{"compound": "MgHgO2", "space_group": "P-6m2, No. 187", "method": "ML-r2SCAN", "hole mass [m_e]": 1.65}
{"compound": "BaSn4Ir2I10Br6", "space_group": "P-1, No. 2", "method": "ML-r2SCAN, without spin-orbit coupling, averaged at 300 K, over all directions", "mean hole mass [mₑ]": 2.05}
{"compound": "Ba2Sn3O8", "space_group": "C2/m, No. 12", "method": "ML-r2SCAN", "hole mass [m_e]": 3.6}
{"compound": "Sr9Bi2Te6", "space_group": "Immm", "method": "ML-r2SCAN+rVV10", "hole mass [m_e]": 0.61}
{"compound": "MgPtP2O7", "space_group": "Imma", "method": "ML-r2SCAN", "hole mass [m_e]": 0.87}
{"compound": "ScYAuTe2Se", "space_group": "Cmcm, No. 63", "method": "ML-r2SCAN+rVV10", "hole mass [m_e]": 0.59}
{"compound": "C3H9Cl2N5", "space_group": "P-1, No. 2", "method": "ML-r2SCAN+rVV10", "hole mass [m_e]": 7.1}
{"compound": "RhPI2", "space_group": "P3m1, No. 156", "method": "ML-r2SCAN+rVV10", "hole mass [m_e]": 1.07}
{"compound": "SeSi3P2", "space_group": "Pc, No. 7", "method": "ML-r2SCAN", "hole mass [m_e]": 0.61}
{"compound": "Cd2VMoO6", "space_group": "P2_1/c, No. 14", "method": "ML-r2SCAN+U", "hole mass [m_e]": 1.88}
{"compound": "CsSrYCl6", "space_group": "P-31c, No. 163", "method": "ML-r2SCAN+rVV10", "hole mass [m_e]": 9.7}
{"compound": "MnFeP18H16O16", "space_group": "P2_1/c, No. 14", "method": "ML-r2SCAN+rVV10", "hole mass [m_e]": 10.9}
{"compound": "CaHfN2", "space_group": "I-42d", "method": "ML-r2SCAN", "hole mass [m_e]": 1.43}
{"compound": "Ti2Br3F", "space_group": "Pmn2_1, No. 31", "method": "ML-r2SCAN+U+rVV10", "hole mass [m_e]": 12.4}
{"compound": "LaFeF6", "space_group": "P-1, No. 2", "method": "ML-r2SCAN+U", "hole mass [m_e]": 10.3}
{"compound": "Rb3ReO5", "space_group": "P2/c", "method": "ML-r2SCAN", "hole mass [m_e]": 20.6}